Surrogate-model predictions

formula; functional; remark; W_sep [J m-2]
I4/mcm Ta5Ge3(101) on Imma BaAg2(011); surrogate r2SCAN+rVV10; -; 1.78
cubic DyH2(111)/monoclinic Cu2SiS3(010) interface; surrogate r2SCAN+rVV10; this method failed a lab check: work of separation; 1.46
I-42d CuInS2(101) on Pnnm RuSb2(010); surrogate r2SCAN+rVV10; -; 0.82
kagome CoSn(10-10)/cubic ZrRu(100) interface; surrogate r2SCAN+rVV10; -; 3.82
fcc Au(110)/cubic PtP2(110) interface; surrogate r2SCAN+rVV10; this method failed a lab check: work of separation; 2.57
Fm-3m Co(111) on I4/mmm NbGa3(001); surrogate r2SCAN+rVV10; -; 3.74
Ce(111) on TiSi(001) (FeB structure); surrogate r2SCAN+rVV10; this method has passed no lab check, and failed one on pairs that react; 2.69
tetragonal ScVO4(100)/β-Lu2Si2O7(010) interface; surrogate r2SCAN+rVV10; -; 1.07
orthorhombic AuSn4(001)/monoclinic Co2Al9(001) interface; surrogate r2SCAN+rVV10; -; 1.78
C15 HfMo2(111)/L12 VIr3(100) interface; surrogate r2SCAN+rVV10; -; 6.24
monoclinic ZrSe3(001)/orthorhombic Au2O3(100) interface; surrogate r2SCAN+rVV10; -; 0.44
hexagonal Mg(0001)/perovskite NdRhO3(100) interface; surrogate r2SCAN+rVV10; this method failed a lab check: work of separation; 3.11
L21 Co2MnAl(110)/orthorhombic Sb2S3(100) interface; surrogate r2SCAN+rVV10; this method failed a lab check: work of separation; 1.7
cubic TiC(100)/rock-salt NaH(100) interface; surrogate r2SCAN+rVV10; this method failed a lab check: work of separation; 0.42
cubic ScPt3(100)/monoclinic ZnAs2(100) interface; surrogate r2SCAN+rVV10; this method failed a lab check: work of separation; 2.47
cubic TiIr3(110)/rock-salt LiI(100) interface; surrogate r2SCAN+rVV10; this method failed a lab check: work of separation; 1.12
cubic YPo(100)/C15 YPt2(110) interface; surrogate r2SCAN+rVV10; -; 2.13
monoclinic TaSb2(10-1)/monoclinic Pt3Si(11-1) interface; surrogate r2SCAN+rVV10; -; 2
P-3m1 ZrSe2(0001) on Pmn21 Ag3PS4(010); surrogate r2SCAN+rVV10; -; 0.3
P4/nmm HfSiS(001) on R-3m CdCN2(01-12); surrogate r2SCAN+rVV10; this method failed a lab check: work of separation; 0.69
cubic TiN(100)/cubic BaO(100) interface; surrogate r2SCAN+rVV10; this method failed a lab check: work of separation; 0.8
cubic TmAu(100)/fcc Cu(110) interface; surrogate r2SCAN+rVV10; -; 3.21
cubic Ir(100)/hexagonal NbN(10-10) interface; surrogate r2SCAN+rVV10; -; 3.4
tetragonal Y2BiO2(101)/orthorhombic Li2PdO2(001) interface; surrogate r2SCAN+rVV10; this method failed a lab check: work of separation; 1.54